Estimates, from a fitted model

For each compound: ML-estimated band gap E_g [eV]; ML-estimated highest Raman-active frequency [cm⁻¹]
CoSb$_{0.8}$Sc$_{0.2}$S is 0.26, 389
Ta$_2$PtSe$_2$S$_4$ is 0.73, 394
Rb$_3$Bi$_2$H$_9$ is 2.27, 1773
S$_2$SiSn$_2$Te$_2$ is 1.30, 512
Rh$_{0.9}$Cr$_{0.1}$C$_3$S$_3$ is 2.08, 1583
Ba$_{0.25}$Eu$_{0.75}$S [#225] is 1.89, 212
V9Fe2SbO27 is 1.74, 993
NaYW$_{1.85}$Mn$_{0.15}$O$_8$ is 3.54, 935